Task: estimate the ML-r2SCAN result for the Pt_C–C_Pt double antisite in rhombohedral PtC (#148) (charge: 0).
Answer: energy to exchange two nearby atoms 3.4 eV

Q: What does ML-r2SCAN give for the Rb_Hf–Hf_Rb double antisite in wadeite-type HfRb2Si3O9 (charge: 0)?
A: The energy to exchange two nearby atoms is 5.8 eV.

Task: estimate the ML-r2SCAN+U result for the Np_Sr–Sr_Np double antisite in trigonal Np2SrRb3O9 (#156) (charge: 0).
Answer: energy to exchange two nearby atoms 2.4 eV

Q: What does ML-r2SCAN give for Nb and N on each other's sites in Nb2VN3 (P63/mmc) (charge: 0)?
A: The energy to exchange two nearby atoms is 10.4 eV.

Q: What does ML-r2SCAN give for the Fe_Sn–Sn_Fe double antisite in tetragonal SnFe (#123) (charge: 0)?
A: The energy to exchange two nearby atoms is 2.0 eV.

Q: What does ML-r2SCAN+U give for the Ta_Pd–Pd_Ta double antisite in rhombohedral Ru2TaPd (#166) (charge: 0)?
A: The energy to exchange two nearby atoms is 0.7 eV.

Q: What does ML-r2SCAN give for the Mo_Ti–Ti_Mo double antisite in monoclinic PtMo2Ti8 (#12) (charge: 0)?
A: The energy to exchange two nearby atoms is -0.1 eV.

Q: What does ML-r2SCAN+U give for the La_Ba–Ba_La double antisite in rhombohedral Ba2La3Sb3O14 (#166) (charge: 0)?
A: The energy to exchange two nearby atoms is 0.3 eV.

Q: What does ML-r2SCAN give for the Ir_Ge–Ge_Ir double antisite in tetragonal Ir2YGe2 (#139) (charge: 0)?
A: The energy to exchange two nearby atoms is 2.8 eV.

Task: estimate the ML-r2SCAN result for the Pd_Y–Y_Pd double antisite in orthorhombic PdY2 (#62) (charge: 0).
Answer: energy to exchange two nearby atoms 2.5 eV

Task: estimate the ML-r2SCAN result for the Zn_Si–Si_Zn double antisite in cubic BaSi2Zn20 (#227) (charge: 0).
Answer: energy to exchange two nearby atoms 0.5 eV

Q: What does ML-r2SCAN give for O and Re on each other's sites in Ba5Ti2Re2O13 (Cmcm) (charge: 0)?
A: The energy to exchange two nearby atoms is 6.7 eV.